MnNiIrAl (space group F-43m) was studied in ML-DFT-r2SCAN, where its root-mean-square Fermi velocity equals 7.68 ×10⁵ m/s. Within ML-DFT-r2SCAN, LaYAu4Zn2 (space group R-3m) is found to have a single-crystal elastic constant C12 of 85 GPa. ScMg3Pd3 (space group R3m) was studied in ML-DFT-r2SCAN, where its mean imaginary dielectric constant ε₂ due to interband transitions at wavelengths of 800 to 2500 nm equals 43.9. Within ML-DFT-r2SCAN, SrCa2MgSi2 (space group P-1) is found to have a vibrational zero-point energy of 32.5 meV atom⁻¹.